Machine-learning estimates for possibly hypothetical materials.

With ML-r2SCAN, we obtain for Er2Pd2Se7 (space group P2_1/c) a Poisson ratio of 0.32.

With ML-r2SCAN, we obtain for Mg5ScPt6 (space group Immm) a hydrostatic bulk modulus of 136 GPa.

Calculations on Sr5Se4O (space group Immm) with ML-HSE06 yield a refractive index of 2.1.

Calculations on LaAu4Ga2Al (space group P-1) with ML-r2SCAN yield an elastic constant (C12) of 80 GPa.

Calculations on LaFe5Si2 (space group Immm) with ML-r2SCAN yield an interband ε2 (1.25 eV) of 32.

With ML-r2SCAN, we obtain for CdIr2Se4 (space group Fd-3m) a volume of 22 Å³/atom.

With ML-r2SCAN, we obtain for TiZnRh3 (space group Imma) a transverse sound speed of 2.9 km/s.

Calculations on amorphous germanium-tellurium (14 at.% Ge and 86 at.% Te) with ML-r²SCAN+rVV10 (remark: a learned potential made the glass) yield a mean coordination of 2.

With ML-r2SCAN, we obtain for Pd2Co2Au (space group P4/mbm) a largest spin moment within a sphere of 2.2 μB.

With ML-HSE06, we obtain for CsNb2(P3O10)(PO4)2 (space group P-1) an estimated least direct gap with spin-orbit coupling of 4.5 eV.

With ML-r2SCAN, we obtain for ZrB (space group P63/mmc) a density of 6.0 g/cm³.

Calculations on Cd2ZnSe3 (space group Cc) with ML-r²SCAN+rVV10 and r²SCAN yield a hole polaron binding of 24 meV.

Calculations on ZnGa2SiO6 (space group C2/c) with ML-r²SCAN shifted to the HSE06 gap yield a direct absorption at 589 nm of 0 per μm.

With ML-r2SCAN, we obtain for Y6Ni5Te6S3 (space group Pmn21) an isochoric specific heat at 298 K of 0.28 J/(g K).

Calculations on KSe2 (space group I-42d) with ML-r²SCAN + SOC yield a valence spin splitting of 1.8 meV.

Calculations on SnSeO4 (space group P-1) with ML-r²SCAN+rVV10 yield an estimated least direct gap slope with log volume of -2.0 eV.

Calculations on NiCr2Se4 (space group Fd-3m) with ML-r2SCAN yield a daylight through a 10 nm film of 44 %.

With ML-r2SCAN, we obtain for Zr2SiIr (space group Pmn21) a mean sound speed of 3.1 km/s.

With ML-r2SCAN, we obtain for FeHf2O6 (space group P-31m) a cohesive energy of 6.6 eV/atom.

Calculations on Tl3CrAg6GeO12 (space group I4/mmm) with ML-r2SCAN yield an interband ε2 (3 eV) of 4.1.

Calculations on PtGa5 (space group I4/mcm) with ML-r2SCAN yield an elastic constant (C44) of 49 GPa.

Calculations on K3MgCl5 (space group I4/mcm) with ML-r²SCAN+rVV10 yield a hole mass (in the ab plane) of 4 m_e.

Calculations on CaZn2Co (space group Cmcm) with ML-r2SCAN yield a cohesive energy of 2.5 eV/atom.

With ML-r2SCAN, we obtain for KCuCdHfSe3S (space group Ama2) a density of 5.1 g/cm³.